Machine-learning estimates, not calculations

Within ML-estimated r²SCAN+rVV10, a Co2MnAl(100)/TiSi2(001) [Fddd] stack is found to have a work of separation of 4.2 J/m².
Fd-3m LaPt2(110) on P4/mcc NbTe4(110) was studied in ML-estimated r²SCAN+rVV10, where its work of separation equals 1.8 J/m².
Within ML-estimated r²SCAN+rVV10, a TaP(103)/Au(111) stack is found to have a work of separation of 1.8 J/m².
a V3Si(100)/Mo3Si(100) stack was studied in ML-estimated r²SCAN+rVV10, where its work of separation equals 5.1 J/m².
Within ML-estimated r²SCAN+rVV10, a BaMg2Sb2(0001)/Nd2O2S(0001) stack is found to have a work of separation of 0.8 J/m².
a Nb2GaC(0001)/NaF(100) stack was studied in ML-estimated r²SCAN+rVV10 (remark: this method failed a lab check: work of separation), where its work of separation equals 0.4 J/m².
Within ML-estimated r²SCAN+rVV10, a Lu(10-10)/Sc2C(0001) stack is found to have a work of separation of 2.3 J/m².
Within ML-estimated r²SCAN+rVV10, a Bi(01-12)/Cu3PSe4(010) stack (remark: this method failed a lab check: work of separation) is found to have a work of separation of 0.3 J/m².
P63/mmc Sm(0001) on Pbcm PbO(100) was studied in ML-estimated r²SCAN+rVV10 (remark: this method failed a lab check: work of separation), where its work of separation equals 0.9 J/m².
a Sr(001) coating on AlF3(11−20) was studied in ML-estimated r²SCAN+rVV10 (remark: this method failed a lab check: a work of adhesion's change between two substrates), where its work of separation equals 0.6 J/m².
a PdTe(0001)/Zr5Al3C(0001) stack was studied in ML-estimated r²SCAN+rVV10, where its work of separation equals 3.6 J/m².
Within ML-estimated r²SCAN+rVV10, a Pt3Sn(111) coating on brookite-structured TiO2(001) (remark: this method failed a lab check: a work of adhesion's change between two substrates) is found to have a work of separation of 1.1 J/m².
a Dy(10-10)/CaCN2(01-12) stack was studied in ML-estimated r²SCAN+rVV10 (remark: this method failed a lab check: work of separation), where its work of separation equals 1.1 J/m².
Within ML-estimated r²SCAN+rVV10, a Sr2Ru3O10(10-1)/TaN(10-10) [P-6m2] stack is found to have a work of separation of 2.5 J/m².
Within ML-estimated r²SCAN+rVV10, a HfGeTe4(010)/TmNiSb(110) stack is found to have a work of separation of 1 J/m².
Within ML-estimated r²SCAN+rVV10, a BaAg2(011)/RbDyO2(0001) stack (remark: this method failed a lab check: work of separation) is found to have a work of separation of 0.3 J/m².
P63/mmc Os(10-10) on R-3m NaYS2(0001) was studied in ML-estimated r²SCAN+rVV10 (remark: this method failed a lab check: work of separation), where its work of separation equals 0.6 J/m².
Pmmn CuTe(001) on I4/mmm Pt2Si(112) was studied in ML-estimated r²SCAN+rVV10, where its work of separation equals 1 J/m².
an AgBr(100)/NaInSe2(10-14) stack was studied in ML-estimated r²SCAN+rVV10, where its work of separation equals 0.7 J/m².
Within ML-estimated r²SCAN+rVV10, a Pt3Ge2(100)/KNO3(11-20) stack (remark: this method failed a lab check: work of separation) is found to have a work of separation of 0.5 J/m².
Within ML-estimated r²SCAN+rVV10, a ZrMo2(110)/Sr3V2O8(01-12) stack (remark: this method failed a lab check: work of separation) is found to have a work of separation of 1.7 J/m².
a RuAl(100)/Sr3As4(010) stack was studied in ML-estimated r²SCAN+rVV10 (remark: this method failed a lab check: work of separation), where its work of separation equals 3.6 J/m².
Within ML-estimated r²SCAN+rVV10, I4/mmm In(110) on I4/mmm TaNi2(001) is found to have a work of separation of 2.9 J/m².
Within ML-estimated r²SCAN+rVV10, a SrNb4O6(001)/KLaO2(10-14) stack (remark: this method failed a lab check: work of separation) is found to have a work of separation of 0.8 J/m².
a Rh2P(111)/LaPb3(100) stack was studied in ML-estimated r²SCAN+rVV10, where its work of separation equals 2.4 J/m².
a Cu15Si4(110)/Co2B(101) stack was studied in ML-estimated r²SCAN+rVV10, where its work of separation equals 3.9 J/m².
Within ML-estimated r²SCAN+rVV10, a HgCdTe2(112) [zincblende (110)]/SnTe(110) stack is found to have a work of separation of 0.5 J/m².
Fm-3m Th(110) on P63/mmc Co(10-10) was studied in ML-estimated r²SCAN+rVV10, where its work of separation equals 3.8 J/m².
Within ML-estimated r²SCAN+rVV10, Pm-3n W(100) on Pm-3m Ca3BiN(110) (remark: this method failed a lab check: work of separation) is found to have a work of separation of 2.2 J/m².
Within ML-estimated r²SCAN+rVV10, a BAs(111)A/CaIn2P2(0001) stack is found to have a work of separation of 1.4 J/m².
Within ML-estimated r²SCAN+rVV10, a HoRh(110)/CoSi2(111) stack is found to have a work of separation of 3.4 J/m².
Within ML-estimated r²SCAN+rVV10, Fm-3m NdSe(100) on Pm-3n Mo3Ge(110) is found to have a work of separation of 2.5 J/m².